ML-r²SCAN with HSE06 band edges predicts that a H_i center in BaF2 (space group Fm-3m) (remark: further charges may be stable) has an ε(+1/0) − E_v of 5.6 eV. ML-r²SCAN+rVV10 predicts that Rh(001)/TaN-terminated Ta2N(11−21) (remark: this method failed a lab check) has a W_sep of 5.3 J m⁻². an ML model of the study of adsorption in HSE06+D4 (starting from r²SCAN's structures) gives GeHfO4(100) surface (space group I-4m2) a HSE06+D4 adsorption energy of fluorine of 1.6 eV. ML-r²SCAN+rVV10 predicts that Ga-P-O-N glass (cation ratio Ga:P = 60:40, N/(N+O) = 0.42) (remark: a learned potential made the glass) has an elastic modulus of 115 GPa. ML-r2SCAN gives Al2Au4Pd6Pt3Y3 (space group P6/mmm) an E_form of -0.8 eV atom⁻¹. ML-r²SCAN+rVV10 predicts that Al6Cl24CuSb7Te8 (space group P-1) has an effective mass of electrons of 2.2 m₀. ML-r2SCAN predicts that KNaNbNdO5 (space group P4/nmm) has a rigidity modulus of 40 GPa. ML-r²SCAN with HSE06 band edges predicts that LaNi3 on AlGaAs2(110) (remark: this method failed a lab check) has a Schottky barrier to the conduction band of 0.8 eV. ML-r²SCAN+rVV10 gives a film of trigonal Ag2F(01-11) on HfO2(110) (Pca21) (remark: this method failed a lab check) a W_sep of 1.6 J m⁻². ML-r²SCANh gives AlO4SmSr (space group I4mm) an E_form of -3.5 eV atom⁻¹. ML-r²SCAN with hybrid band edges predicts that the 1L MoS2–a-Ge0.6Ta0.4O2.2 interface (remark: a learned potential made the glass; this method failed a lab check) has a conduction-edge offset (barrier for electrons) of 1.2 eV. ML-r²SCAN+rVV10 predicts that AsBiGeIn (space group R3m) has a compression modulus of 46 GPa. ML-r2SCAN predicts that an amorphous SiO2/HfO2 stack with an oxide layer whose cations are 50% calcium and 50% tungsten (remark: a learned potential made the glass; this method failed a lab check; the HfO2 is largely crystalline) has a change in threshold voltage of -0.49 V. ML-r²SCAN+rVV10 predicts that Se4SnZn2(100) surface (space group I-4) has a surface energy σ of 0.6 J m⁻². ML-r²SCAN+rVV10 predicts that UO2Cl2·H2O (space group P21/m) has a hole effective mass of 4 m₀. ML-HSE06 predicts that AgFMgO4S (space group C2/c) has a predicted VBM–CBM gap of 4.8 eV. ML-r²SCAN+rVV10 predicts that F6SiTl2(10-12) surface (space group P63mc) (from the bulk band edges) has an E_vac − E_VBM of 7.7 eV. ML-r²SCAN+U predicts that BaCo2O5Ru (space group R-3m) (remark: without LO-TO splitting) has an ω_max(Γ) of 666 1/cm. ML-r²SCAN+rVV10 with HSE06 band edges predicts that an Y_Cd center in Cd2Te3Zn (space group Cc) (optimal growth conditions for forming the defect) (remark: further charges may be stable) has a midgap formation energy of 1.1 eV. ML-r²SCAN+U gives As2Br12F3I6Li12V (space group P-1) an effective mass of electrons of 10 m₀. ML-HSE06+SOC predicts that Ga0.6875In0.3125As/Al0.4375In0.5625P grown on AlP(001) (remark: this method failed a lab check) has a valence band step from In0.5625Al0.4375P to In0.3125Ga0.6875As of 0.9 eV. ML-HSE06+SOC gives ZnO/Al0.6875In0.3125N grown on ZnO(0001) (remark: this method failed a lab check) a conduction band step from ZnO to In0.3125Al0.6875N of 0.2 eV. ML-DD-RSH-CAM predicts that vanadium at the lanthanum position in BLaO5Si (space group P31) (remark: further charges may be stable) has an ε(0/−1) − E_v of 4.4 eV. ML-HSE06 predicts that CoNi2O8V2(221) surface (space group Cmce) (from the bulk band edges) has an E_vac − E_VBM of 8.0 eV.